# Approximate values from a learned model for possibly hypothetical materials (not calculations)

At the ML-r2SCAN meta-GGA level, AlHf2F11 (Ibam) (at 300 K) shows a lattice thermal conductivity (c) of 1.7 W/(m K).

At the ML-r2SCAN+rVV10 level, Tl2TeS3 (#62) shows a cohesive energy of 3.0 eV/atom.

At the ML-r2SCAN meta-GGA level, Ta2VGa2 (#127) shows a resistivity times mean free path along worst axis of 26 ×10⁻¹⁶ Ω m².

According to ML-r2SCAN meta-GGA, Ba2AuGa (#63) has a lowest plasma frequency of 1.2 eV.

At the ML-r2SCAN meta-GGA level, Er3Hf2Nb3C5 (#12) shows a unscreened plasma energy of free electrons of 2.8 eV.

According to ML-HSE06 hybrid DFT, CuAl2VN4 (I-42m) has a refractive index of 2.6.

According to ML-r2SCAN meta-GGA, Pb5SnTi4O15 (Cmm2) (at 300 K) has a lattice thermal conductivity of 2.4 W/(m K).

According to ML-r2SCAN shifted to the HSE06 gap, Na2NiRh2S6 (C2/m) has a birefringence at long wavelengths of 0.9.

At the ML-r2SCAN+rVV10 level, Ge4H4ClCuN2S (#2) shows an estimated least direct gap of 1.7 eV.

At the ML-r2SCAN meta-GGA level, La2Ag3Pt2 (#12) shows a universal anisotropy index of 0.7.

At the ML-r2SCAN meta-GGA level, Na2Hg3Ge3Te10 (#15) shows a hole density of states mass of 1.4 m_e.

At the ML-r2SCAN with spin–orbit coupling level, Ca2SrBi2 (#164) shows a r2SCAN gap with the coupling of 0.8 eV.

At the ML-r2SCAN meta-GGA level, LaRh4Ir3 (#12) shows an interband ε2 (1.25 eV) of 56.

According to ML-r2SCAN+rVV10, Cu2GeS3 (#44) has a vibrational free energy (100 K) of 35 meV/atom.

According to ML-r2SCAN meta-GGA, Ba2Ge3O8 (#12) has a refractive index of 1.9.

According to ML-r2SCAN meta-GGA, NbMnIr2 (#123) has an interband ε2 (1 eV) of 34.

At the ML-r2SCAN meta-GGA level, Sr2Ac3N3H4 (#139) shows an estimated least direct gap slope with log volume of 2.4 eV.

According to ML-r2SCAN meta-GGA, Ba2Pt6BAs (#166) has a mean sound speed of 1.7 km/s.

According to ML-r2SCAN+rVV10, cubic yttrium antimonide (100) grown on cubic indium antimonide (110), coincidence cell 3 has a shortest distance across of 3.0 Å.

At the ML-r2SCAN+rVV10 level, CoRhF6 (#12) shows a magnon bandwidth of 47 meV.

According to ML-r2SCAN meta-GGA, a neutral Pt monovacancy in TiPtSi (#62) has a change of the net moment by a vacancy of 0.00 μB.

According to ML-r2SCAN meta-GGA, Sc4MgCuZn2 (#166) has a bulk over shear modulus of 1.8.

According to ML-r2SCAN meta-GGA, Al3ZnCo8Pt16 (#107) has a largest atomic moment of 2.2 μB.

At the ML-r2SCAN meta-GGA level, Ir2InSi2 (#139) shows a bulk over shear modulus of 3.9.